{"formula": "Mg (10-11) on a SnF3 (100) substrate", "xc": "ML-r²SCAN+rVV10", "remark": "this method failed a lab check", "work of separation per unit area [J/m²]": 1.5}
{"formula": "HoAs (100) on a cubic GaN (110) substrate", "xc": "ML-r²SCAN+rVV10", "remark": "this method failed a lab check", "work of separation per unit area [J/m²]": 1.2}
{"formula": "ZrTe (10-10) on an Ir3Si (001) substrate, coincidence cell 2", "xc": "ML-r²SCAN+rVV10", "remark": "this method failed a lab check", "work of separation per unit area [J/m²]": 2.2}
{"formula": "P4/nmm ZrSiS(001) on F-43m BeTe(110)", "xc": "ML-r²SCAN+rVV10", "remark": "this method failed a lab check", "work of separation per unit area [J/m²]": 0.2}
{"formula": "LiI (110) on a LaCuO2 (01-12) substrate", "xc": "ML-r²SCAN+rVV10", "remark": "this method failed a lab check", "work of separation per unit area [J/m²]": 0.7}
{"formula": "P4/nmm LaSF(001) on P4/nmm CaHI(001)", "xc": "ML-r²SCAN+rVV10", "remark": "this method failed a lab check", "work of separation per unit area [J/m²]": 0.3}
{"formula": "YPt3 (111) on a TaB2 (10-11) substrate", "xc": "ML-r²SCAN+rVV10", "remark": "this method failed a lab check", "work of separation per unit area [J/m²]": 3.5}
{"formula": "AgYTe2 (100) on an YPtSb (110) substrate", "xc": "ML-r²SCAN+rVV10", "remark": "this method failed a lab check", "work of separation per unit area [J/m²]": 1.2}